Estimates for ideal, clean interfaces

| compound | theory | remark | work of separation [J/m²] |
|---|---|---|---|
| Y2O3(110) (Ia-3) on a NiF2(100) (P4_2/mnm) substrate | ML-estimated r²SCAN+rVV10 | - | 0.9 |
| Cmcm Hf3AlN(001) on Pm-3m SrZrO3(110) | ML-estimated r²SCAN+rVV10 | this method failed a lab check: work of separation | 2.04 |